Task: estimate the ML-DFT (r2SCAN) result for LaPd4Ga3 in P4/mmm.
Answer: R at λ = 650 nm 66 %

Q: What does ML-DFT (r2SCAN) give for CaLaMgSn in F-43m?
A: The R at λ = 650 nm is 50 %.

Task: estimate the ML-DFT (r2SCAN) result for Ru3VC4 in R-3m.
Answer: R at λ = 650 nm 56 %

Task: estimate the ML-DFT (r2SCAN) result for HfZr3W2Re6 in Cm, no. 8.
Answer: R at λ = 650 nm 61 %

Q: What does ML-DFT (r2SCAN) give for Sc2Co3In in P-3m1, no. 164?
A: The R at λ = 650 nm is 50 %.

Q: What does ML-DFT (r2SCAN) give for Sc6Cu2Ag4Te4Se in C2/m?
A: The R at λ = 650 nm is 39 %.

Task: estimate the ML-DFT (r2SCAN) result for PbSc4S6 in Cmcm.
Answer: R at λ = 650 nm 17 %

Q: What does ML-DFT (r2SCAN) give for Y36Ti21Cr2Fe10 in R-3m, no. 166?
A: The R at λ = 650 nm is 54 %.

Task: estimate the ML-DFT (r2SCAN) result for NaHf4SiIr5Pt9 in P4mm, no. 99.
Answer: R at λ = 650 nm 54 %

Task: estimate the ML-DFT (r2SCAN) result for Sc2SiO in C2/c, no. 15.
Answer: R at λ = 650 nm 47 %

Task: estimate the ML-DFT (r2SCAN) result for Y4PtTi in F-43m.
Answer: R at λ = 650 nm 53 %

Task: estimate the ML-DFT (r2SCAN) result for Pr4Ag8Bi5Ir2Rh in R-3m.
Answer: R at λ = 650 nm 53 %